Estimates for ideal, clean interfaces

{"compound": "MgF2 (110)/AgAlSe2 (101)", "method": "estimated r2SCAN+rVV10", "work of separation [J/m²]": 0.73}
{"compound": "V (110)/trigonal SiO2 (10-11)", "method": "estimated r2SCAN+rVV10", "remark": "this method failed a lab check: work of separation", "work of separation [J/m²]": 3.23}
{"compound": "Ir (111)/LaMg3 (111)", "method": "estimated r2SCAN+rVV10", "work of separation [J/m²]": 4.15}
{"compound": "ZrPtGe (101)/CuAl (10-1)", "method": "estimated r2SCAN+rVV10", "work of separation [J/m²]": 3.22}